| formula | theory | minimum interfacial distance [Å] |
|---|---|---|
| MoSe2(0001) [P63/mmc] covered by ZrO2(001) [P42/nmc] | ML-r²SCAN+rVV10 | 3.08 |
| R-3m RbHoS2(10-14) on I4/mcm SrS2(112) | ML-r²SCAN+rVV10 | 2.80 |
| Cr3C(010) [Pnma] covered by Ta3B2(100) [P4/mbm] | ML-r²SCAN+rVV10 | 2.03 |
| Ca4P2O(001) [I4/mmm] covered by YZn(110) [Pm-3m], coincidence cell 2 | ML-r²SCAN+rVV10 | 2.74 |